# A fitted model's guesses for possibly hypothetical materials (not simulated directly)

According to ML-r²SCAN on a learned potential's paths, Ga interstitial migration in IrPtMgGa in F-43m, cubic (path: the easiest) has a migration barrier of 0.66 eV.

At the ML-DFT-r2SCAN level, Zn3RuPd2 in P4/mmm, tetragonal shows a shear modulus of 62 GPa.